A fitted model's guesses for known or invented materials (not simulated directly)

When NiAg2B (C2/c, No. 15) is calculated with ML-DFT-PBEsol, the bulk modulus B is 147 GPa. When SrMgSi2O6 (Pnma, No. 62) is calculated with ML-r2SCAN+rVV10, the bulk modulus B is 94 GPa.